Surrogate-model predictions

[ML-predicted r2SCAN+rVV10] bcc Ta(110) on orthorhombic ScSi(111): work of separation = 3.58 J/m²
[ML-predicted r2SCAN+rVV10] defect chalcopyrite ZnIn₂Te₄(100) on orthorhombic PbZrO₃(001): work of separation = 0.42 J/m²
[ML-predicted r2SCAN+rVV10] cubic Ba₃SnO(110) on rhombohedral MgTiO₃(011̄2) (remark: this method failed a lab check: work of separation): work of separation = 0.86 J/m²
[ML-predicted r2SCAN+rVV10] Fd-3m LiZn(100) on P213 RhSi(100): work of separation = 2.24 J/m²
[ML-predicted r2SCAN+rVV10] P2/c GdTaO4(001) on Cmc21 Ge2ON2(110): work of separation = 2.1 J/m²
[ML-predicted r2SCAN+rVV10] NiAl(110) on a TaN-terminated Ta₂N(1̄21̄1) substrate (remark: this method has passed no lab check, and failed one on pairs that react): work of separation = 3.43 J/m²
[ML-predicted r2SCAN+rVV10] cubic TaIr₃(100) on orthorhombic CrB(010): work of separation = 5.5 J/m²
[ML-predicted r2SCAN+rVV10] orthorhombic NiGe(001) on A15 Nb₃Te(100): work of separation = 3.41 J/m²
[ML-predicted r2SCAN+rVV10] P63/mcm Ti5Si3(10-10) on Fd-3m Ca2Ta2O7(110) (remark: this method failed a lab check: work of separation): work of separation = 1.75 J/m²
[ML-predicted r2SCAN+rVV10] hexagonal Zn(101̄0) on orthorhombic HfSi(210): work of separation = 1.91 J/m²
[ML-predicted r2SCAN+rVV10] TiN(001) on LaGaO3(120) (orthorhombic perovskite structure) (remark: this method failed a lab check: a work of adhesion's change between two substrates): work of separation = 1.18 J/m²
[ML-predicted r2SCAN+rVV10] F-43m InP(100) on P-43m Cu3TaTe4(100): work of separation = 0.95 J/m²
[ML-predicted r2SCAN+rVV10] cubic TbHg(110) on orthorhombic Ti₆Ge₅(110): work of separation = 2.51 J/m²
[ML-predicted r2SCAN+rVV10] cubic GeTe(111) on rhombohedral NaRhO₂(101̄4): work of separation = 1.08 J/m²
[ML-predicted r2SCAN+rVV10] I4/mmm Pt2Si(101) on C2/m Lu2Si2O7(010) (remark: this method failed a lab check: work of separation): work of separation = 1.01 J/m²
[ML-predicted r2SCAN+rVV10] tetragonal ZnSnAs₂(100) on tetragonal ZnGa₂Te₄(100): work of separation = 0.71 J/m²